Machine-learning estimates, not calculations

Calculations on orthorhombic Co₂Si(100) grown on CsCl-type NdHg(110) with ML-r²SCAN+rVV10 yield a work of separation per unit area of 3.37 J m⁻².